Estimates for ideal, clean interfaces

* BaMoO₃(100) [Pm3̄m] grown on AgBr(100) [Fm3̄m]: ML-r2SCAN+rVV10 (remark: this method failed a lab check: work of separation) W_sep 1.09 J/m²
* Ni(100) [Fm3̄m] grown on Cu₂CdSnTe₄(001) [I4̄2m]: ML-r2SCAN+rVV10 (remark: this method failed a lab check: work of separation) W_sep 2.19 J/m²
* Cccm SrGa2Te4(110) on P-3m1 TiS2(0001): ML-r2SCAN+rVV10 W_sep 0.31 J/m²
* Mg(0001) [P6₃/mmc] grown on ZnO(0001)B [P6₃mc]: ML-r2SCAN+rVV10 (remark: this method failed a lab check: work of separation) W_sep 2.32 J/m²
* FeNi(101) [P4/mmm] grown on ZnTe(111)B [F4̄3m]: ML-r2SCAN+rVV10 (remark: this method failed a lab check: work of separation) W_sep 1.48 J/m²
* film of Na(110) on γ-LiAlO2-structured LiAlO₂(100): ML-r2SCAN+rVV10 (remark: this method failed a lab check: a work of adhesion's change between two substrates) W_sep 0.31 J/m²
* BeTe(100) [F4̄3m] grown on HfPdSn(100) [F4̄3m]: ML-r2SCAN+rVV10 W_sep 1.52 J/m²
* SrSn₂As₂(0001) [R3̄m] grown on PtSn(101̄0) [P6₃/mmc]: ML-r2SCAN+rVV10 W_sep 0.77 J/m²
* Nb₂C(201) [Pnma] grown on Mo₂N(001) [I4₁/amd]: ML-r2SCAN+rVV10 W_sep 4.54 J/m²
* Ti₃SiC₂(0001) [P6₃/mmc] grown on Hf₂Si(101) [I4/mcm]: ML-r2SCAN+rVV10 W_sep 3.69 J/m²
* Sr(101̄0) [P6₃/mmc] grown on Y₂C(0001) [R3̄m]: ML-r2SCAN+rVV10 W_sep 1.12 J/m²
* TiRe(100) [Pm3̄m] grown on Cu₃Au(100) [Pm3̄m]: ML-r2SCAN+rVV10 W_sep 4.24 J/m²
* Mo₃Te₄(011̄2) [R3̄] grown on ThRh₃(110) [Pm3̄m]: ML-r2SCAN+rVV10 W_sep 2.1 J/m²
* film of TiN(001) on molybdenum disilicide-structured WSi₂(101): ML-r2SCAN+rVV10 (remark: this method has passed no lab check, and failed one on pairs that react) W_sep 1.82 J/m²
* FeCo(110) [Pm3̄m] grown on FeAs₂(010) [Pnnm]: ML-r2SCAN+rVV10 (remark: this method failed a lab check: work of separation) W_sep 2.59 J/m²
* Pd₃Sn(110) [Pm3̄m] grown on Bi₂O₂Te(103) [I4/mmm]: ML-r2SCAN+rVV10 (remark: this method failed a lab check: work of separation) W_sep 1.74 J/m²